However they are worded, all statements below give machine-learned estimates of the named method's results, not calculations or measurements. Some random noise has been added.

Checked the ML-predicted r2SCAN best-site segregation energy (interface minus semiconductor interior) for B on the Si sublattice at the Au2Ga/Si(001) interface (remark: an idealized interface) and got about -0.5 eV.
If ML-predicted r2SCAN is used for the Ag_i defect at an interface site in the RuO2 (rutile type)/Si(110) stack (remark: an idealized interface), the resulting interfacial dopant segregation energy is -0.9 eV.
The predicted segregation energy per atom (most stable interface position minus a position inside the semiconductor) for a substitutional Ge atom where K (bcc) meets Si(111) (remark: an idealized interface), using ML-predicted r2SCAN, is -0.05 eV.
Applied to an extra W atom between lattice sites at the buried interface of amorphous Y0.8Ta0.2O1.7-covered SiGe3(001) (remark: an idealized interface; a learned potential made the glass), ML-predicted r2SCAN gives the interface segregation energy (referenced to the dopant inside the semiconductor, negative if the best interface site attracts it) as -0.1 eV.
Note that the ML-predicted r2SCAN energy of segregation (dopant at the optimal interface site minus dopant in the semiconductor) for interstitial N at the interface that Si(111) forms with W (bcc) (remark: an idealized interface) is -2.2 eV.
